Output of a DFT surrogate (not calculations):

Q: What does ML-r2SCAN give for the neutral nitrogen vacancy in InNb₉Pa₃Lu₂N₁₁ (space group Im-3m)?
A: The net magnetic moment of the vacancy supercell relative to the pristine supercell is 0.004 μ_B.

Task: estimate the ML-r²SCAN+rVV10 shifted to the HSE06 gap result for K2CuBr5 (space group I4mm).
Answer: direct absorption coefficient at 589 nm 27.8 per μm

Q: What does ML-r²SCAN+U give for Mn₈Ba₈O₂₃ (space group Cm)?
A: The DOS effective mass m_d* of the conduction band is 10.7 m_0.

Task: estimate the ML-r²SCAN+SOC result for C₄H₃KCl₂O₂S (space group P2/c).
Answer: spin-splitting coefficient α_CB 0.0000 eV Å